These calculated values have been blurred a little, so none is exact.

For migration of the Fe interstitial in α-quartz germanium dioxide (P3_121, q=+2, unpaired electrons: 4), the migration barrier (along [0 0 1]) expected from approximate HSE06 is about 0.35 eV.
The entry for vacancy-assisted diffusion of substitutional In on Sc sites in bixbyite scandium oxide (Ia-3, q=-3) records the approximate r2SCAN migration barrier (in all three dimensions) as 1.94 eV.
The entry for migration of the Ga interstitial in anatase titanium dioxide (I4_1/amd, q=+3) records the approximate r2SCAN migration barrier (in all three dimensions) as 1.2 eV.
In this work, the migration barrier (along [0 0 1]) for vacancy-assisted diffusion of substitutional N on O sites in rutile tin dioxide (P4_2/mnm, q=+1) at the approximate HSE06 level is about 1.69 eV.
Approximate HSE06 migration barrier (along [0 0 1]) for migration of the Cu interstitial in rutile germanium dioxide (P4_2/mnm, q=+1): 0.3 eV.
We report the approximate r2SCAN migration barrier (within the (1 1 1) plane) for migration of the Br interstitial in fluorite-type calcium fluoride (Fm-3m, q=-1) as about 0.0 eV.
Modelling migration of the Pd interstitial in bulk 2H-tungsten disulfide (P6_3/mmc, q=0) with approximate r2SCAN, one finds that the migration barrier (within the (0 0 1) plane) is 1.08 eV.
Turning to vacancy-assisted diffusion of substitutional N on O sites in tetragonal tin monoxide (P4/nmm, q=-1) (remark: In r2SCAN, at the highest saddle, a mostly filled level lies 0.15 eV above the host's conduction edge, so with that method's gap the defect may not hold this charge there), the approximate HSE06 migration barrier (within the (0 0 1) plane) amounts to 2.19 eV.
This section concerns migration of the S interstitial in rhombohedral lithium tantalate (R3c, q=-2) (remark: In r2SCAN a form with the displaced host atom further from the guest, or the host further rearranged, lies up to 0.3 eV below the lowest compact form; The lowest form's or the saddle's largest moves, in the smaller cell and then in HSE06, add up to over 0.8 Å, so HSE06's value is less sure), whose migration barrier (along [1 -1 -1]) in approximate HSE06 is 1.06 eV.
